These calculated values have been blurred a little, so none is exact

Task: estimate the approximate HSE06 result for B in place of one C atom paired with a vacant C site in 4H-SiC.
Answer: transition level for 0/-1 relative to the VBM 1.98 eV

Task: estimate the approximate HSE06 result for Fe on the Ga sublattice adjacent to As at a site normally held by N in wurtzite GaN in P63mc.
Answer: binding energy (positive if they attract) (As_N(+1) + Fe_Ga(0) → As_N–Fe_Ga(+1)) 0.99 eV

Task: estimate the approximate HSE06 result for the Ga_Al substitutional defect next to Mg at a site normally held by Al in θ-Al2O3.
Answer: E_C − ε(+1/0) 6.22 eV

Task: estimate the approximate HSE06 result for the first-neighbour pair formed by F occupying one O site and the La_Zr substitutional defect in Hf0.5Zr0.5O2 in hafnia's polar orthorhombic form, with Hf and Zr in alternate (001) planes.
Answer: binding energy (positive if they attract) (F_O(+1) + La_Zr(-1) → F_O–La_Zr(0)) 0.24 eV

Q: What does approximate HSE06 give for the N_O-Nb_Zr pair in monoclinic ZrO2 (remark: N_O–Nb_Zr(+5) may not be converged)?
A: The energy gain upon N_O(+4) + Nb_Zr(+1) → N_O–Nb_Zr(+5) is -0.43 eV.

Task: estimate the approximate HSE06 result for a complex of Ge in place of one Si atom and a N_O substitution in α-quartz SiO2.
Answer: +1/0 ionization level above the VBM 0.85 eV

Q: What does approximate HSE06 give for Nb at a Hf site next to a H interstitial in monoclinic HfO2 in P21/c?
A: The thermodynamic charge transition level (+2/+1) from the valence band is 3.62 eV.

Q: What does approximate HSE06 give for the nearest-neighbour configuration of S at a site normally held by O and Mg occupying one Ga site in β-Ga2O3 (remark: Mg_Ga–S_O(+5) has rearranged away from the named sites; Mg_Ga–S_O(+5) may not be converged; S_O(+4) may not be converged; the host may rearrange around S_O(+4))?
A: The energy lowering upon pairing, Mg_Ga(+1) + S_O(+4) → Mg_Ga–S_O(+5) is 3.44 eV.

Task: estimate the approximate HSE06 result for P at a site normally held by Si paired with B substituting for Si at nearest-neighbour distance in HfSiO4 in I41/amd.
Answer: 0/-2 ionization level above the VBM 5.82 eV

Q: What does approximate HSE06 give for a single O interstitial directly beside the S_Ge substitutional defect in germanium (remark: at or just beyond a band edge in HSE06)?
A: The transition level below conduction band (0/-1) is 0.05 eV.

Q: What does approximate HSE06 give for As in place of one Si atom next to P replacing a Ge atom in zinc-blende SiGe in F-43m (an ordered alloy) (remark: As_Si–P_Ge can rearrange into a lower defect)?
A: The binding energy (positive if they attract) (between neutral defects) is 0.5 eV.

Q: What does approximate HSE06 give for one Y atom in place of a host Al atom as a nearest neighbour of one Y atom in place of a host Al atom in wurtzite AlN?
A: The binding energy when E_F lies at the valence band's top is -0.94 eV.

Task: estimate the approximate r2SCAN result for Zr migration by the interstitial mechanism in GaP in F-43m (zinc-blende, charge 0, unpaired electrons: 2).
Answer: diffusion barrier (in all three dimensions) 1.39 eV

Q: What does approximate r2SCAN give for the Ru interstitial in the +1 charge state in garnet Y3Al5O12 (unpaired electrons: 1)?
A: The migration enthalpy (along [1 1 1]) is 0.96 eV.

Task: estimate the approximate HSE06 result for the Al_La substitutional defect adjacent to the Hf-on-La substitution in hexagonal La2O3.
Answer: binding energy at E_F = mid-gap 0.29 eV

Task: estimate the approximate HSE06 result for Au on Si's site next to interstitial H in silicon.
Answer: binding energy associated with Au_Si(-1) + H_i(+1) → Au_Si–H_i(0) 0.87 eV